Neither calculated nor measured, every value below is a machine-learned model's estimate of what the named method would find. Some random noise has been added.

The entry for the VN/Si(110) interface with As on a host lattice site (remark: an idealized interface) records the estimated r2SCAN dopant segregation energy as about -0.46 eV.
Note on the TiN(001)/CrB-type VB(111) interface with Cr at an areal density of 6.7 nm^-2 (remark: this method has passed no lab check, and failed one on pairs that react): relaxed interfacial work of separation with estimated r2SCAN+rVV10 is 2.8 J/m2.
Estimated HSE06 | a complex of Si substituting for B and a single O interstitial at nearest-neighbour separation in bulk hexagonal BN (remark: all defects neutral) | pair binding energy | about 5.5 eV
Evaluating the neutral-pair binding energy for the 1NN complex of Nb at a site normally held by Al with substitutional H on the O site in θ-Al2O3 with estimated HSE06 gives 2.04 eV.
For Ge occupying one Si site at the junction of Ca and Si(110) (remark: an idealized interface), the estimated r2SCAN interfacial dopant segregation energy is 0.1 eV.
Entry for the nearest-neighbour pair of the Ta_i defect and Si occupying one Al site in rhombohedral LaAlO3: estimated HSE06 binding energy (separated minus paired, all defects neutral) = about 0.3 eV.
Estimated HSE06 | interstitial Mn and one O atom in an interstitial position in adjacent positions in the silicon lattice (remark: all defects neutral) | pair binding energy | about 0.3 eV
With exchange and correlation described by estimated r2SCAN, the relaxed separation work (lower of the values for leaving the impurity on the film or on the substrate) for the interface between Cu(111) and Al-ended 211 MAX-type Nb2AlC(0001) containing 5.3 atoms of N per square nanometre (remark: not checked against measurements) is 1.9 J/m2.
For the pair binding energy (neutral charge states, negative if unbound) of SiGe, ordered as zinc blende (the real alloy is random) containing In at a site normally held by Si and the Cr_i defect as nearest neighbours, estimated HSE06 yields 1.3 eV.
The short answer is that the estimated HSE06 pair binding energy for the nearest-neighbour pair of substitutional Pd on the Ce site and one C atom in an interstitial position in fluorite CeO2 (remark: all defects neutral) is 3.6 eV.
Estimated interfacial work of separation (both surfaces relaxed, impurity retained by the one that binds it more strongly) for the TiN(001)-on-FeB-type TiB(210) interface carrying a sheet density of 1.4e15 H atoms per cm² (remark: not checked against measurements) (estimated r2SCAN): 0.2 J/m².
The estimated HSE06 functional places the neutral complex binding energy for the nearest-neighbour pair of substitutional Cd on the Al site and S substituting for O in θ-Al2O3 at 0.41 eV.
Within estimated HSE06, the pair binding energy (energy of the isolated neutral defects minus that of the neutral pair) for zinc-blende ZnSe containing a single P atom replacing Zn and interstitial Mo as nearest neighbours comes to 3.3 eV.
[estimated r2SCAN] The energy of segregation (dopant at the optimal interface site minus dopant in the semiconductor) for substitutional Be on the Si site at the interface of SiGe(110) with an overlayer of Mg (hcp) (remark: an idealized interface) is -0.70 eV.
The estimated HSE06 total binding energy for a dopant-vacancy complex of composition N3SnV in Si (Fd-3m) (remark: all defects neutral) is 8.12 eV.
